Machine-learning estimates, not calculations

wurtzite AlN, complex of Sb in place of one Al atom and Sn replacing an Al atom by estimated HSE06 -> reaction energy gain for Sb_Al(-1) + Sn_Al(-1) → Sb_Al–Sn_Al(-2) 0.62 eV
4H-SiC, 1NN complex of the H_i defect with one Be atom in an interstitial position by ML-predicted HSE06 -> binding energy (attraction positive) for Be_i(+2) + H_i(-1) → Be_i–H_i(+1) 2.3 eV
monoclinic HfO2 (P21/c), nearest-neighbour pair of the Ni_i defect and Lu on the Hf sublattice by ML-estimated HSE06 -> binding energy (attraction positive) for Lu_Hf(-1) + Ni_i(0) → Lu_Hf–Ni_i(-1) 0.21 eV
wurtzite GaN (P63mc), Al on Ga's site next to Zr on Ga's site by ML-estimated HSE06 -> binding energy for all-neutral constituents 0.01 eV
GeO2, diffusing B interstitials in the +3 charge state, rutile by estimated r2SCAN -> energy barrier for diffusion (excluding formation) 0.9 eV
wurtzite ZnO, Hf-on-Zn substitution adjacent to substitutional Na on the Zn site by ML-estimated HSE06 -> binding energy for E_F pinned at the valence band's top 1.06 eV
zinc-blende GaAs, chlorine in place of one arsenic atom beside arsenic on the gallium site by surrogate HSE06 (remark: shallow levels aren't counted) -> position of the +1/0 level above the VBM 0.92 eV
InP (F-43m), Au_int, q = +1, zinc-blende by ML-estimated HSE06 -> long-range migration barrier 0.69 eV
Hf0.5Zr0.5O2 in hafnia's polar orthorhombic form, with Hf and Zr in alternate (001) planes, Li on Zr's site next to Si on Hf's site by estimated HSE06 (remark: shallow levels aren't counted) -> ε(-1/-3) − E_V 1.79 eV
InGaZnO4 (P2/m), 1NN complex of the Al-on-Zn substitution with the La-on-Ga substitution, an ordered alloy by estimated HSE06 (remark: shallow levels aren't counted) -> thermodynamic +2/+1 level above the valence band 0.05 eV
β-Ga2O3, Cu at an interstitial site next to Sc occupying one Ga site by ML-predicted HSE06 (remark: shallow levels aren't counted) -> +1/-1 level, VBM-referenced 4.06 eV
β-Si3N4, Ga on N's site next to Sr on Si's site by estimated HSE06 -> stabilization energy of the pair in Ga_N(+3) + Sr_Si(+1) → Ga_N–Sr_Si(+4) 4.87 eV
monoclinic ZrO2, vacancy of O next to a vacancy of Zr by ML-predicted HSE06 (remark: shallow levels aren't counted) -> ε(+2/+1) above the valence band maximum 1.17 eV
cubic In2O3, 1NN complex of the Sn_In substitutional defect with Be at a site normally held by In by estimated HSE06 -> energy gain upon Be_In(-1) + Sn_In(+1) → Be_In–Sn_In(0) 0.43 eV
alpha-Al2O3 (R-3c), Zn at a site normally held by Al directly beside a single Re atom replacing Al by estimated HSE06 (remark: shallow levels aren't counted) -> (+3/+2) level measured from the valence band maximum 0.86 eV
diamond cubic Si, complex of Ag replacing a Si atom and a Cl_i interstitial by surrogate HSE06 -> binding energy of the neutral pair 1.56 eV
α-quartz SiO2, F on O's site next to interstitial Cr by ML-estimated HSE06 -> binding energy evaluated at the conduction band's bottom 0.47 eV
hexagonal La2O3 (P-3m1), complex of one Cr atom in an interstitial position and substitutional Sn on the La site at nearest-neighbour separation by ML-predicted HSE06 (remark: shallow levels aren't counted) -> E(-1/-3) − E_VBM 4.67 eV
bulk hexagonal BN, As on the N sublattice with a single S atom replacing N as its nearest neighbour by estimated HSE06 -> binding energy of the complex formed via As_N(+1) + S_N(+1) → As_N–S_N(+2) -0.69 eV
α-Ge, nearest-neighbor pair of gallium substituting for germanium and gold in place of one germanium atom by surrogate HSE06 (remark: shallow levels aren't counted) -> ε(-1/-2) above the valence band maximum 0.51 eV
zinc-blende GaSb (F-43m), complex of Nb at a Ga site and substitutional Zn on the Ga sublattice by ML-estimated HSE06 -> stabilization energy of the pair in Nb_Ga(0) + Zn_Ga(-1) + h⁺ → Nb_Ga–Zn_Ga(0) 0.04 eV
LaAlO3, Fe interstitial with charge +1, rhombohedral by estimated r2SCAN -> migration enthalpy 1.88 eV
cubic ZnTe, Al atom occupying a Zn site paired with Ge at a Zn site by estimated HSE06 -> binding energy (positive if they attract) (Fermi level at mid-gap) 0.19 eV
zinc-blende GaP, Cu_i defect immediately neighbouring the Se-on-P substitution by surrogate HSE06 -> stabilization energy of the pair in Se_P(+1) + Cu_i(+1) → Se_P–Cu_i(+2) -0.36 eV